Machine-learning estimates, not calculations

Q: What does ML-DFT-HSE06 give for a Na dopant on an Al site next to a Ta dopant on an Al site in wurtzite aluminum nitride [P6_3mc]?
A: The binding energy (isolated defects minus complex) for neutral defects is 7.37 eV.